ML-r2SCAN gives Co2Cu2W3Se2S8 (space group P-3) a static dielectric constant of 12.1.